Estimated by a model fitted to DFT

4H-SiC (P63mc), S on C's site next to interstitial Mn | estimated HSE06 | binding energy (positive if they attract) (S_C(+1) + Mn_i(0) → S_C–Mn_i(+1)): 0.87 eV
monoclinic HfO2 (P21/c), Li on Hf's site next to Nb on Hf's site | ML-estimated HSE06 | binding energy (positive if they attract) (Li_Hf(-1) + Nb_Hf(+1) → Li_Hf–Nb_Hf(0)): 0.47 eV